{"formula": "AuZn(110)/cubic HfO₂(111) Schottky contact", "xc": "ML-r²SCAN+rVV10 with HSE06 band edges", "remark": "this method failed a lab check", "electron injection barrier [eV]": 1.83}